Surrogate-model predictions

ML-HSE06 gives a Sn–Zn defect pair (Sn_Ge–Zn_Ge) in rutile germanium(IV) oxide (remark: shallow levels aren't counted) a (1+/0) thermodynamic transition level above the valence band edge of 0.22 eV.

ML-predicted HSE06 gives a Li–O defect pair (Li_B–O_i) in c-boron monoarsenide (remark: shallow levels aren't counted) a (1-/2-) thermodynamic transition level above the valence band edge of 1.18 eV.